Formula, Symmetry, Functional, Reflectance at 633 nm [%]
SrRe3Ir2, P63/mmc, ML-DFT (r2SCAN), 52.6
LaCo2Ge2, P4/nmm, ML-DFT (r2SCAN), 48.9
La3Co2PdSn3, P-62m, ML-DFT (r2SCAN), 53.5
Ta4ZnIr5, P4/mmm, ML-DFT (r2SCAN), 45.7
Hf2O, Pnnm, ML-DFT (r2SCAN), 44.4
MgAg6Ga2, C2/m, ML-DFT (r2SCAN), 76.2
Sr2LiPt4Ga3, P-4m2, ML-DFT (r2SCAN), 61.6
LiHf3N4, I4/mmm, ML-DFT (r2SCAN), 12.9
Ti2ZnC, P6_3/mmc, ML-DFT (r2SCAN), 40.8
Au2CuGa, P4mm, ML-DFT (r2SCAN), 75.1
Y4RuPt6Ge6, Im-3m, ML-DFT (r2SCAN), 50.6
Sc3Ru3Ge2Si, P-62m, ML-DFT (r2SCAN), 53.2
La6CuAl5, Cmmm, ML-DFT (r2SCAN), 58.7
Zr5RuGa2, P-4m2, ML-DFT (r2SCAN), 57.8
Ni2Ge, I4/mmm, ML-DFT (r2SCAN), 58.5
Mg2Ni4CuGa3, R3m, ML-DFT (r2SCAN), 60.9